Surrogate-model predictions

film of cubic scandium monoselenide (100) on orthorhombic Y3Ge5(010); ML-r²SCAN+rVV10; ideal work of separation (W_sep): 1 J m⁻²
Pm-3m TmAu(110) on P42/nmc HfO2(001); ML-r²SCAN+rVV10 (remark: this method failed a lab check: work of separation); ideal work of separation (W_sep): 1.8 J m⁻²
film of fcc platinum(110) on tetragonal digallium pentatelluride (121); ML-r²SCAN+rVV10 (remark: this method failed a lab check: work of separation); ideal work of separation (W_sep): 2.7 J m⁻²
film of tetragonal tin(110) on hexagonal tantalum diboride (0001); ML-r²SCAN+rVV10; ideal work of separation (W_sep): 3.1 J m⁻²
film of cubic TiIr3(110) on anti-Ruddlesden-Popper Ca4P2O(001); ML-r²SCAN+rVV10 (remark: this method failed a lab check: work of separation); ideal work of separation (W_sep): 2.3 J m⁻²
film of δ-NbN(100) on hexagonal praseodymium(0001); ML-r²SCAN+rVV10; ideal work of separation (W_sep): 2.3 J m⁻²
Fm-3m Au(111) on Fm-3m NdSe(100); ML-r²SCAN+rVV10; ideal work of separation (W_sep): 1.9 J m⁻²
film of cubic ZrRh3(111) on L12 NbIr3(110); ML-r²SCAN+rVV10; ideal work of separation (W_sep): 4.9 J m⁻²
film of L12 NbIr3(100) on titanium disilicide (001) [Cmcm]; ML-r²SCAN+rVV10; ideal work of separation (W_sep): 5 J m⁻²
film of hexagonal manganese antimonide (10-10) on perovskite neodymium scandate (001); ML-r²SCAN+rVV10 (remark: this method failed a lab check: work of separation); ideal work of separation (W_sep): 1.3 J m⁻²
Pm-3m PrMg(100) on R-3m PtCoO2(01-12); ML-r²SCAN+rVV10; ideal work of separation (W_sep): 3.6 J m⁻²
film of C15 NdMg2(100) on hexagonal NdGa2(10-12); ML-r²SCAN+rVV10; ideal work of separation (W_sep): 2.3 J m⁻²
film of cubic magnesium aluminate (110) on tetragonal AlGaAs2(112) [zincblende (110)]; ML-r²SCAN+rVV10; ideal work of separation (W_sep): 1.4 J m⁻²
ruthenium aluminide (110) on a 4H-type silicon carbide (10−10) substrate; ML-r²SCAN+rVV10 (remark: this method failed its lab check); separation work: 3.3 J m⁻²
film of cubic iron(II,III) oxide (110) on tetragonal InGaAs2(112) [zincblende (110)]; ML-r²SCAN+rVV10 (remark: this method failed a lab check: work of separation); ideal work of separation (W_sep): 1.1 J m⁻²
Fm-3m ThN(100) on P63/mmc Ti2GaC(0001); ML-r²SCAN+rVV10; ideal work of separation (W_sep): 2.4 J m⁻²